Rough figures, taken from calculations and perturbed at random

crystal & space group & system & functional & remark & result \\
\hline
4H-SiC & - & hydrogen-carbon pair ($\mathrm{H_{i}}$–$\mathrm{C_{Si}}$) & approximate HSE06 hybrid DFT & - & E$_{bind}$ (energy cost of separating the pair) for $\mathrm{C_{Si}}^{×}$ + $\mathrm{H_{i}}^{×}$ ⇌ ($\mathrm{C_{Si}}$–$\mathrm{H_{i}}$)$^{×}$ 2.15 eV \\
wurtzite GaN & - & silicon-scandium pair ($\mathrm{Si_{Ga}}$–$\mathrm{Sc_{Ga}}$) & approximate HSE06 hybrid DFT & - & E$_{bind}$ (energy cost of separating the pair) for Fermi energy at mid-gap -0.1 eV \\
beta-Ga2O3 & C2/m & Cl on O's site next to Mg on Ga's site & approximate HSE06 hybrid DFT & - & E$_{bind}$ (energy cost of separating the pair) for $\mathrm{Cl_{O}}^{•}$ + $\mathrm{Mg_{Ga}}^{×}$ ⇌ ($\mathrm{Cl_{O}}$–$\mathrm{Mg_{Ga}}$)$^{•}$ 0.65 eV \\
ferroelectric orthorhombic HfO$_2$ & - & yttrium-tantalum pair ($\mathrm{Y_{Hf}}$–$\mathrm{Ta_{Hf}}$) & approximate HSE06 hybrid DFT & some electrons of Ta_Hf–Y_Hf(-3) may be the host's own & E$_{bind}$ (energy cost of separating the pair) for $\mathrm{Ta_{Hf}}$′′ + $\mathrm{Y_{Hf}}$′ ⇌ ($\mathrm{Ta_{Hf}}$–$\mathrm{Y_{Hf}}$)′′′ -0.07 eV \\
cubic In$_2$O$_3$ & - & fluorine-gallium pair ($\mathrm{F_{i}}$–$\mathrm{Ga_{In}}$) & approximate HSE06 hybrid DFT & Ga_In–F_i(+2) can rearrange into a lower defect; Ga_In–F_i can rearrange into a lower defect; F_i(+1) can rearrange into a lower defect; F_i can rearrange into a lower defect & E$_{bind}$ (energy cost of separating the pair) for $\mathrm{Ga_{In}}^{•}$ + $\mathrm{F_{i}}^{•}$ ⇌ ($\mathrm{Ga_{In}}$–$\mathrm{F_{i}}$)$^{••}$ 0.14 eV \\
alpha-quartz SiO$_2$ & P3$_2$21 & vacancy-vacancy pair ($\mathrm{V_{Si}}$–$\mathrm{V_{O}}$) & approximate HSE06 hybrid DFT & - & E$_{bind}$ (energy cost of separating the pair) for Fermi energy at mid-gap 4.64 eV \\
diamond cubic Si & - & fluorine-boron pair ($\mathrm{F_{i}}$–$\mathrm{B_{Si}}$) & approximate HSE06 hybrid DFT & - & E$_{bind}$ (energy cost of separating the pair) for $\mathrm{B_{Si}}$′ + $\mathrm{F_{i}}^{•}$ ⇌ ($\mathrm{B_{Si}}$–$\mathrm{F_{i}}$)$^{×}$ 0.25 eV \\
wurtzite AlN & P63mc & Li on Al's site next to interstitial H & approximate HSE06 hybrid DFT & - & E$_{bind}$ (energy cost of separating the pair) for neutral pair from neutral constituents 4.57 eV \\
C & Fd-3m & tin-silicon pair ($\mathrm{Sn_{C}}$–$\mathrm{Si_{C}}$) & approximate HSE06 hybrid DFT & - & E$_{bind}$ (energy cost of separating the pair) for neutral pair from neutral constituents -3.45 eV \\
zinc-blende BN & - & sulfur-carbon pair ($\mathrm{S_{N}}$–$\mathrm{C_{B}}$) & approximate HSE06 hybrid DFT & C_B–S_N can rearrange into a lower defect & E$_{bind}$ (energy cost of separating the pair) for $\mathrm{C_{B}}^{•}$ + $\mathrm{S_{N}}^{•}$ ⇌ ($\mathrm{C_{B}}$–$\mathrm{S_{N}}$)$^{••}$ -0.19 eV \\
zircon-type HfSiO$_4$ & - & titanium-lanthanum pair ($\mathrm{Ti_{Hf}}$–$\mathrm{La_{Hf}}$) & approximate HSE06 hybrid DFT & - & E$_{bind}$ (energy cost of separating the pair) for $\mathrm{La_{Hf}}^{•}$ + $\mathrm{Ti_{Hf}}^{×}$ ⇌ ($\mathrm{La_{Hf}}$–$\mathrm{Ti_{Hf}}$)$^{•}$ 0.32 eV \\
Ga1 In1 O4 Zn1 & P2/m & fluorine-aluminum pair ($\mathrm{F_{i}}$–$\mathrm{Al_{Zn}}$), ordered alloy phase & approximate HSE06 hybrid DFT & F_i can rearrange into a lower defect & E$_{bind}$ (energy cost of separating the pair) for $\mathrm{Al_{Zn}}^{•}$ + $\mathrm{F_{i}}$′ ⇌ ($\mathrm{Al_{Zn}}$–$\mathrm{F_{i}}$)$^{×}$ 0.91 eV \\